TaI3Br5 (#46); ML-r²SCAN; electronic permittivity by r2SCAN 4.79
BaRaNbInO6 (#14); ML-HSE; electronic permittivity 4.33